{"compound": "AlGaAs (Al fraction 0.75)/ZnMgS (Zn fraction 0.6875) heterojunction on a (001) Si0.25Ge0.75 substrate", "method": "ML-HSE06+SOC", "remark": "this method failed a lab check", "VBO (Al0.75Ga0.25As relative to Zn0.6875Mg0.3125S) [eV]": 1.47}
{"compound": "bilayer of ScAgP2I6", "method": "ML-r2SCAN+rVV10", "remark": "this method failed a lab check", "reversible work of separation per unit interface area [J/m2]": 0.213}
{"compound": "Fe5Sc2Sb3", "space_group": "Fmmm", "method": "ML-r2SCAN+rVV10", "formation energy [eV per atom]": -0.18}
{"compound": "Cu2Rh3Pd6Zn", "space_group": "P4/mmm", "method": "ML-r²SCAN", "predicted bandgap [eV]": 0.00}
{"compound": "a-(ZrO2)0.69(SiO2)0.24(HfO2)0.07", "method": "ML-r2SCAN+rVV10", "remark": "a learned potential made the glass", "ΔE_form [eV per atom]": -3.49}
{"compound": "In8I3Te17", "space_group": "P4", "method": "ML-HSE06", "predicted bandgap [eV]": 0.98}
{"compound": "Ti2AlC contact on Si(110), with segregated B", "method": "ML-r²SCAN", "interface energy [J/m2]": -0.45}
{"compound": "GaScO3", "space_group": "C2/c", "system": "evaluated at temperature T = 300 K", "method": "ML-r²SCAN", "isotope-pure lattice thermal conductivity (LTC) [W/m-K]": 15.3}
{"compound": "SnAg2GeSe4", "space_group": "I-42m", "system": "point defect In_Ge", "method": "ML-DD-RSH-CAM", "remark": "further charges may be stable", "(0/1-) level relative to the valence band maximum [eV]": 0.04}
{"compound": "Zr5KO2N4", "space_group": "R-3m", "method": "ML-r²SCAN", "shear modulus [GPa]": 95}
{"compound": "tetragonal MoSi2(101) on top of chalcopyrite AgAlTe2(101), lattice match 2", "method": "ML-r2SCAN+rVV10 with HSE06 band edges", "remark": "this method failed a lab check", "n-type Schottky barrier [eV]": 1.05}
{"compound": "amorphous Mo66Hf34 oxide", "method": "ML-r2SCAN with HSE06's shift", "remark": "a learned potential made the glass; this method failed a lab check", "predicted Tauc gap [eV]": 4.04}
{"compound": "a-Al0.39Y0.27Si0.25B0.09O0.666N0.64", "method": "ML-r²SCAN", "remark": "a learned potential made the glass", "static dielectric constant ε0": 11.8}
{"compound": "Cd2PoPuO6", "space_group": "R3", "method": "ML-r²SCAN", "effective mass of electrons [mₑ]": 14.2}
{"compound": "amorphous 68.2MgO·13.5In2O3·14.1WO3·4.1Al2O3", "method": "ML-r2SCAN with HSE06's shift", "remark": "a learned potential made the glass; this method failed a lab check", "predicted Tauc gap [eV]": 3.96}
{"compound": "β-AlGaO3/β-Al0.75In0.25GaO3 heterojunction on a (−201) β-Al0.75Ga1.25O3 substrate", "method": "an ML model of a dielectric-dependent hybrid+SOC", "remark": "this method failed a lab check", "CBO (β-Al0.75In0.25GaO3 relative to β-AlGaO3) [eV]": -0.37}
{"compound": "fcc aluminum", "system": "Ta at infinite dilution", "method": "ML-r²SCAN", "enthalpy of solution from the pure element [eV]": -0.74}
{"compound": "AgGa5Mg6", "space_group": "Cmmm", "method": "ML-r²SCAN", "predicted bandgap [eV]": 0.00}
{"compound": "V3Ir contact on O-terminated diamond(001)", "method": "ML-r²SCAN", "interface energy [J/m2]": -3.14}
{"compound": "amorphous SiO2/HfO2 with an oxide layer of 75% La and 25% Ca", "method": "ML-r²SCAN", "remark": "a learned potential made the glass; this method failed a lab check; the HfO2 is largely crystalline", "ΔVth [V]": -0.736}
{"compound": "yttrium niobate", "space_group": "I41/a", "system": "point defect Br_O", "method": "ML-HSE06", "remark": "further charges may be stable", "(1+/0) level relative to the valence band maximum [eV]": 3.92}
{"compound": "Zr solute in hcp Co at 550 K", "method": "ML-r²SCAN", "grain boundary segregation free energy [eV]": -0.90}
{"compound": "Co4Na3Sb4", "space_group": "I-43m", "method": "ML-r²SCAN", "shear modulus [GPa]": 32.7}
{"compound": "Co8Zn3Mn9La8", "space_group": "C2/m", "method": "ML-r²SCAN", "plasma frequency [eV]": 1.52}